Machine-learning estimates, not calculations

baddeleyite-type HfO2, Re on Hf's site next to W on Hf's site
functional: ML-estimated HSE06
reaction energy gain for Re_Hf(-2) + W_Hf(-1) → Re_Hf–W_Hf(-3): 0.09 eV